Machine-learning estimates, not calculations

- ThS₂(001) on top of SnSe(010) (Cmcm): ML-estimated r2SCAN+rVV10 work of separation per unit area 0.58 J m-2
- Cr₃C(011) on top of CaAl₄O₇(110): ML-estimated r2SCAN+rVV10 (remark: this method failed a lab check: work of separation) work of separation per unit area 2.48 J m-2
- YCo₅(11-21) on top of CaBr₂(010): ML-estimated r2SCAN+rVV10 (remark: this method failed a lab check: work of separation) work of separation per unit area 0.73 J m-2
- Gd₂BiO₂(001) on top of CuPN₂(101): ML-estimated r2SCAN+rVV10 (remark: this method failed a lab check: work of separation) work of separation per unit area 3.08 J m-2
- BaAgP(10-12) on top of Sm₂O₂S(0001): ML-estimated r2SCAN+rVV10 work of separation per unit area 0.7 J m-2
- PtTe(0001) on top of Na₂O(111): ML-estimated r2SCAN+rVV10 (remark: this method failed a lab check: work of separation) work of separation per unit area 0.55 J m-2
- R-3m MoB2(10-14) on P6/mmm YSi2(10-11): ML-estimated r2SCAN+rVV10 work of separation per unit area 2.42 J m-2
- Cmcm NbB(010) on Pnma Cr3C(010): ML-estimated r2SCAN+rVV10 work of separation per unit area 5.73 J m-2
- Ba₂ZnN₂(110) on top of MgH₂(110): ML-estimated r2SCAN+rVV10 work of separation per unit area 0.84 J m-2
- ZnSnAs₂(110) on top of WS₂(0001): ML-estimated r2SCAN+rVV10 work of separation per unit area 0.23 J m-2
- HfSiS(001) on top of triclinic HfZrO₄(101) [baddeleyite (-101)]: ML-estimated r2SCAN+rVV10 (remark: this method failed a lab check: work of separation) work of separation per unit area 0.97 J m-2
- TmNiSb(100) on top of Cu₂ZnGeTe₄(001): ML-estimated r2SCAN+rVV10 work of separation per unit area 1.9 J m-2
- Ga(010) on Si-ended La2SiO5(010) (X1 oxyorthosilicate structure): ML-estimated r2SCAN+rVV10 (remark: this method failed a lab check: a work of adhesion's change between two substrates) interface separation energy 0.79 J m-2
- HfMo₂(110) on top of ThTe(110): ML-estimated r2SCAN+rVV10 work of separation per unit area 3.05 J m-2
- I-43d Y2C3(110) on I-42m Cu2ZnSiTe4(110): ML-estimated r2SCAN+rVV10 (remark: this method failed a lab check: work of separation) work of separation per unit area 1.96 J m-2
- P63/m Nb3Se4(10-10) on Pcca BiGaO3(001): ML-estimated r2SCAN+rVV10 (remark: this method failed a lab check: work of separation) work of separation per unit area 0.96 J m-2
- Rh₂P(110) on top of BaMoO₄(001): ML-estimated r2SCAN+rVV10 (remark: this method failed a lab check: work of separation) work of separation per unit area 0.78 J m-2
- I4/m Hf5Te4(110) on P63/mmc Os(0001): ML-estimated r2SCAN+rVV10 work of separation per unit area 2.56 J m-2
- CrB₄(001) on top of Tc(0001): ML-estimated r2SCAN+rVV10 work of separation per unit area 5.31 J m-2
- PdGe(011) on top of MgB₂(10-11): ML-estimated r2SCAN+rVV10 work of separation per unit area 2 J m-2
- TaSe₃(001) on top of Nb₃Al₂C(110): ML-estimated r2SCAN+rVV10 work of separation per unit area 1.85 J m-2
- Cu₃TaS₄(110) on top of CuAlS₂(110): ML-estimated r2SCAN+rVV10 work of separation per unit area 0.8 J m-2
- SrSi₆N₈(010) on top of LaCuOSe(101): ML-estimated r2SCAN+rVV10 work of separation per unit area 1.63 J m-2
- hexagonal La(0001) on top of hexagonal C(0001): ML-estimated r2SCAN+rVV10 work of separation per unit area 0.91 J m-2